Machine-learning estimates, not calculations

crystal & functional & remark & work of separation [J/m²] \\
\hline
film of PdGe (101) (Pnma) on SrAgP (10-10) (P63/mmc) & surrogate r2SCAN+rVV10 & this method failed a lab check: work of separation & 1.32 \\
film of TaO2 (100) (P42/mnm) on NdOBr (001) (P4/nmm) & surrogate r2SCAN+rVV10 & this method failed a lab check: work of separation & 0.31 \\
P213 RuSi(100) on F-43m BN(110) & surrogate r2SCAN+rVV10 & - & 1.36 \\
film of ZnSe2 (100) (Pa-3) on SrTiO3 (100) (Pm-3m) & surrogate r2SCAN+rVV10 & - & 0.48 \\